Properties predicted by machine learning for real and hypothetical materials (not calculations).

Hf3IrY4 (space group Pmm2, #25) | ML-r2SCAN meta-GGA | highest plasma frequency ωp in any direction 2.96 eV
HfInNiRh2TaZr2 (space group P-3m1, #164) | ML-r2SCAN meta-GGA | resistivity scaling figure of merit ρλ for the best axis 20.8 ×10⁻¹⁶ Ω m²
MgNb3Ni12Sr2 (space group F-43m, #216) | ML-r2SCAN meta-GGA | B/G 2.26
Cs4PoSe (space group P4/mmm, #123) | ML-r²SCAN+SOC | VB spin splitting 0.00 meV
CoNiVZn (space group P4mm, #99) | ML-r2SCAN meta-GGA | interband part of Im ε(ω) at a photon energy of 1 eV 30.3
Pd3WZn4 (space group I4/mmm, #139) | ML-r2SCAN meta-GGA | interband part of Im ε(ω) at a photon energy of 1.5 eV 27.4
AlCuIrV (space group F-43m, #216) | ML-r2SCAN meta-GGA | interband part of Im ε(ω) at a photon energy of 2 eV 26.4
Ca2Pt2Si (space group C2/c, #15) | ML-r²SCAN+rVV10 | resistivity–mean free path product (ρλ) 20.8 ×10⁻¹⁶ Ω m²